Estimates, from a fitted model

# ML-estimated melting point [K]; ML-estimated formation enthalpy [eV atom⁻¹]; ML-estimated thermal conductivity [W m⁻¹ K⁻¹]; ML-estimated bulk modulus [gigapascals]
TiCuF6: 879 -2.95 2.37 16
Y26Ru8Rh9: 1323 -0.55 4.07 80
NiPdSe2: 1110 -0.38 4.03 100
Pbam Mg2Si4Mo5: 1837 -0.33 7.8 180
GeH7SiN4F5: 510 -1.33 2.04 28
Na3TaSe4: 990 -1.13 0.81 20
orthorhombic Na2Cd(SnTe3)2 (Fdd2, #43): 741 -0.48 0.52 19
HoCuBr5: 777 -1.42 0.98 15
Gd26Pt8In9: 1495 -0.82 3.83 64
Cs2Ca2Sb3H21: 526 -0.09 1.40 13
LaHg3: 1077 -0.49 14.3 58
Ba2Sn: 1337 -0.68 0.70 22
Rb6CdH8: 672 -0.25 1.33 12
In0.7Ga0.3N: 1716 -0.26 31.4 140
Y26Sn9Ag8: 1547 -0.60 1.83 63
trigonal KBrO2 (P3_121, #152): 578 -0.82 1.42 20
CaPd3: 1591 -0.54 47.3 120
KCa3MgCl9: 918 -2.57 1.07 26
Fm-3m CeC: 2218 -0.48 11.7 90
orthorhombic H4CSeN2 (Pnma, #62): 448 -0.07 2.24 8
K3LaI6: 825 -1.69 0.58 11
TbNi6Si4: 1678 -0.68 14.8 160
V0.7Ge0.3: 1893 -0.39 6.1 170
Ag5Pt2: 1409 -0.02 202 150
Rb9Al2F15: 1074 -3.35 0.98 34